Estimates, from a fitted model

SrY1.2Ho0.8S4 (room temperature) — ML-estimated highest phonon frequency: 329 cm⁻¹

CeSm4P4 (room temperature) — ML-estimated volume per atom: 25 Å³ per atom

Y4Se21Pd10 (C2/m) (room temperature) — ML-estimated band gap: 0.67 electron-volts

HSSc (room temperature) — ML-estimated formation energy: -1.45 eV/atom

Hf0.02Zr1.98CS (room temperature) — ML-estimated total thermal conductivity: 22.5 W/(m K)

C2TeSeSCl2 (room temperature) — ML-estimated band gap: 3.10 electron-volts

hexagonal Tm0.891Lu0.009Fe6Sn6 (#191) (room temperature) — ML-estimated lattice constant a: 0.510 nm

MgK (room temperature) — ML-estimated formation energy: 0.09 eV/atom

YAlSn4Pt (room temperature) — ML-estimated formation energy: -0.60 eV/atom

TiGe (room temperature) — ML-estimated elastic modulus: 182 GPa

Mo0.06O2Os0.94 (room temperature) — ML-estimated total thermal conductivity: 25.9 W/(m K)

Er4Ge(SbS5)2 (room temperature) — ML-estimated band gap: 1.94 electron-volts